Learned estimates of DFT results.

KZnInTe3 (space group #8), Zn-on-In antisite (Zn_In), growth conditions giving the lowest defect formation energy; ML-r2SCAN+rVV10 with HSE06 band edges (remark: further charges may be stable); formation energy with the Fermi level at midgap 0.03 eV
LaYO3/LaGa0.25Sc0.75O3 heterojunction (substrate: BaSnO3(001)); an ML model of a dielectric-dependent hybrid + spin-orbit coupling (remark: this method failed a lab check); conduction band discontinuity ΔE_c (positive if higher in LaGa0.25Sc0.75O3) -0.58 eV
BaEr2Zn3As2S12 (space group R3m); ML-r²SCAN (remark: 4f levels left out); predicted band gap 1.00 eV
Lu6Hg3S4O8 (space group #2); ML-r2SCAN+rVV10; CBM effective mass 0.45 mₑ
CoBiS (space group Pbca), (010) surface, from the bulk band edges; ML-HSE06; valence band maximum below the vacuum level 5.14 eV
NdMgCu4 (space group F-43m), (100) surface; ML-RPBE; DFT-RPBE adsorption energy E_ads of C 2.78 eV
amorphous HfSiO4 with an Y3Ru overlayer; ML-r²SCAN (remark: a learned potential made the glass); work of adhesion W_ad for rigid separation 2.72 J/m^2
Ra(N3)Cl (space group #11), (001) surface plane, from the bulk band edges; ML-r²SCAN; valence band maximum below the vacuum level 6.11 eV